# Neural-network predictions for real and hypothetical materials

Within ML-r²SCAN, a neutral oxygen-site vacancy in LiAl₃O₆ in I4₁/amd, tetragonal (O-rich limit) is found to have a defect formation energy of 0.63 eV.

Within an ML model of the study of a defect (r2SCAN, against HSE06's band edges), As on Si's site in SiC in R3m (remark: further charges may be stable) is found to have a defect's formation energy in mid-gap, under the growth that favours it of 1.51 eV.